Approximate values from a learned model for real and hypothetical materials (not simulated directly).

| crystal | symmetry | case | theory | remark | result |
|---|---|---|---|---|---|
| non-crystalline In2O3–ZnO–SnO2–WO3 (25.8 mol% In2O3, 36.5 mol% ZnO, 25.2 mol% SnO2, 12.6 mol% WO3) | - | - | ML-r²SCAN+rVV10 | a learned potential made the glass | formation energy -1.80 eV/atom |
| Sc2CdS4 | Imma, No. 74 | at 300 K | ML-DFT (r2SCAN) | - | isotopically pure lattice thermal conductivity 5.4 W/(m K) |
| Al0.9375Ga0.0625P/GaAs0.4375P0.5625 on GaAs0.0625P0.9375(001) | - | - | ML-HSE06 + SOC | this method failed a lab check | hole barrier from the first layer into the second -0.91 eV |
| CuPS | R3, No. 146 | - | ML-HSE06, on the structure from r²SCAN+rVV10 | - | electronic permittivity in HSE06 9.5 |
| SiPF | Pmn2_1, No. 31 | - | ML-r²SCAN and r²SCAN+rVV10 | - | static dielectric constant 6.8 |
| Ag3Cu3Ga2Ge3S12 | Cc, No. 9 | - | ML-DFT (r2SCAN) | - | electronic permittivity by r2SCAN 7.66 |
| body-centered tetragonal In | - | dilute solid solution of silver | ML-DFT (r2SCAN) | - | heat of solution from its element 0.30 eV |
| Ca7Rb2As6O23 | I4_1/a, No. 88 | - | ML-DFT (r2SCAN) | - | estimated band gap 4.45 eV |
| Al4FeO7 | Cmcm, No. 63 | - | ML-r²SCAN+U and HSE06 | - | static dielectric constant 7.0 |
| Tl5PaSe5 | C2/m | - | ML-hybrid DFT (HSE06) | - | estimated band gap 1.60 eV |
| Ti9Se2(010)/cubic ZrO2(110) contact | - | - | ML-r²SCAN+rVV10 with HSE06 band edges | this method failed a lab check | electron barrier 0.72 eV |
| InLaPt2 | I4/mmm, No. 139 | - | ML-DFT (r2SCAN) | - | resistivity at 300 K 31.8 μΩ cm |